These notes report only estimates from a machine-learned model of what the named methods would give, not calculations or measurements. Some random noise has been added.

Q: What is the ML-predicted r2SCAN minimum segregation energy (interface minus semiconductor interior, at the most favourable site) for a single Sb atom replacing Si at the buried interface of TaV₂-covered Si (110) (remark: an idealized interface)? A: about -0.8 eV.
Using ML-predicted r2SCAN, we find that the dopant segregation energy (best interface site relative to the semiconductor interior, negative if the interface is preferred) for Se at a site normally held by Ge at the Ni₂Si/Ge (111) interface (remark: an idealized interface) is -1.9 eV.
ML-predicted r2SCAN puts the interface segregation energy (lowest-energy interface site minus semiconductor bulk site) for the Cu/Ge (110) interface with Be at a site normally held by Ge (remark: an idealized interface) at about -0.1 eV.
[ML-predicted r2SCAN] The segregation energy for substitutional Bi sitting between the Ta₂Si (CuAl2 type) film and the Si (001) surface (remark: an idealized interface) is -0.4 eV.
ML-predicted r2SCAN | the Lu/SiGe (001) heterointerface hosting a single C atom replacing Si (remark: an idealized interface) | segregation energy (minimum dopant energy over interface sites minus its energy within the semiconductor) | -1.5 eV
Note on NiSi₂ on Ge (111) with an extra Zr atom between lattice sites at the interface (remark: an idealized interface): segregation energy (dopant energy at the best interface site minus that inside the semiconductor) with ML-predicted r2SCAN is about -2.9 eV.
ML-predicted r2SCAN puts the dopant segregation energy (best interface site relative to the semiconductor interior, negative if the interface is preferred) for N occupying one Si site in the interfacial region of NbPt₂ (relaxed from COD 1523673)/Si (111) (remark: an idealized interface) at -2.5 eV.
Note that the ML-predicted r2SCAN solute segregation energy (energy with the dopant at its preferred interface site less that with it in the semiconductor) for the Mo interstitial in the interfacial region of Sr₅Si₃ (relaxed from COD 8101453)/SiGe (001) (remark: an idealized interface) is -1.3 eV.
For the best-site segregation energy of Se at a site normally held by Si located at the Si (111)/Ir boundary (remark: an idealized interface), ML-predicted r2SCAN yields -1.8 eV.
Entry for the Mo interstitial placed at the alpha-FeSi₂-on-Si (001) interface (remark: an idealized interface): ML-predicted r2SCAN interfacial dopant segregation energy = -2.0 eV.
For reference, the ML-predicted r2SCAN segregation energy (minimum dopant energy over interface sites minus its energy within the semiconductor) for Cr at an interstitial site at the Hf₃Si₂ (U3Si2 type)/Si (111) interface (remark: an idealized interface) is about -2.5 eV.
